Machine-learning estimates, not calculations

estimated HSE06 hybrid DFT gives Cd on Hf's site next to W on Hf's site in HfO2 (Pca21) (remark: shallow levels aren't counted) a transition level above valence band (0/-1) of 3.43 eV.
ML-predicted HSE06 hybrid DFT predicts that interstitial Co next to interstitial H in wurtzite GaN (P63mc) (remark: shallow levels aren't counted) has a transition level above valence band (+3/+2) of 0.64 eV.
surrogate HSE06 hybrid DFT predicts that Si on the Al site neighboring Fe on the La site (Si_Al–Fe_La) in rhombohedral perovskite lanthanum aluminium oxide (remark: shallow levels aren't counted) has a transition level above valence band (+3/+2) of 0.14 eV.
ML-estimated HSE06 hybrid DFT predicts that a monovacancy neighboring substitutional vanadium in diamond cubic elemental silicon (Fd-3m, #227) (remark: shallow levels aren't counted) has a transition level above valence band (0/-1) of 0.46 eV.
surrogate HSE06 hybrid DFT gives N on the O site neighboring I on the O site (N_O–I_O) in α-aluminum(III) oxide (remark: shallow levels aren't counted) a transition level above valence band (0/-2) of 7.7 eV.
surrogate HSE06 hybrid DFT predicts that Al on Ca's site next to Sb on Ca's site in CaF2 (Fm-3m) (remark: shallow levels aren't counted) has a transition level above valence band (-2/-4) of 9.26 eV.
ML-HSE06 hybrid DFT predicts that B on C's site next to Ga on C's site in 4H-SiC (P63mc) (remark: shallow levels aren't counted) has a transition level above valence band (0/-1) of 1.4 eV.
estimated HSE06 hybrid DFT gives P on the Hf site neighboring Ga on the Hf site (P_Hf–Ga_Hf) in zircon-type hafnium(IV) silicate (remark: shallow levels aren't counted) a transition level above valence band (+1/0) of 0.52 eV.
ML-predicted HSE06 hybrid DFT predicts that O at an interstitial site neighboring Al on the Si site (O_i–Al_Si) in β-trisilicon tetranitride (remark: shallow levels aren't counted) has a transition level above valence band (-1/-3) of 3.07 eV.
estimated HSE06 hybrid DFT gives Sc on B's site next to interstitial O in BN (F-43m) (remark: shallow levels aren't counted) a transition level above valence band (+1/0) of 0.03 eV.
ML-predicted HSE06 hybrid DFT gives Nb on Si's site next to P on O's site in alpha-quartz SiO2 (P3221) (remark: shallow levels aren't counted) a transition level above valence band (+1/0) of 2.7 eV.
estimated HSE06 hybrid DFT gives Fe at an interstitial site neighboring Si on the Zr site (Fe_i–Si_Zr) in monoclinic zirconium(IV) oxide (P21/c, #14) (remark: shallow levels aren't counted) a transition level above valence band (+1/0) of 3.71 eV.
estimated HSE06 hybrid DFT predicts that F at an interstitial site neighboring Li on the Ga site (F_i–Li_Ga) in monoclinic gallium sesquioxide (remark: shallow levels aren't counted) has a transition level above valence band (-1/-2) of 2.19 eV.
ML-HSE06 hybrid DFT predicts that Mg on the Hf site neighboring Li on the Zr site (Mg_Hf–Li_Zr) in hafnium zirconate (Pc, #7) (an ordered alloy) (remark: shallow levels aren't counted) has a transition level above valence band (-1/-2) of 1.6 eV.
ML-estimated HSE06 hybrid DFT predicts that Mn at an interstitial site neighboring B on the Al site (Mn_i–B_Al) in wurtzite aluminium nitride (remark: shallow levels aren't counted) has a transition level above valence band (+3/+2) of 1 eV.
ML-predicted HSE06 hybrid DFT predicts that Cu at an interstitial site neighboring a vacant S site (Cu_i–Va_S) in tungstenite (tungsten(IV) sulfide) (P63/mmc, #194) (remark: shallow levels aren't counted) has a transition level above valence band (0/-1) of 1.12 eV.